ML-r2SCAN meta-GGA gives MnB2 (Immm) a plasma frequency of 2.26 eV. ML-r2SCAN+rVV10 gives BiZrHfSb (P-6m2) a plasma frequency of 2.24 eV.